Neural-network predictions for known or invented materials.

With ML-r²SCAN, we obtain for Y4Ni3Cu (Pmm2) an imaginary part of the interband dielectric function at 0.5 eV of 59.
Calculations on Sc/Si-doped HfO$_2$ glass (18 cation % Sc and 5 cation % Si) with ML-r²SCAN+rVV10 (remark: a learned potential made the glass) yield an avg. bond length of 2.091 Å.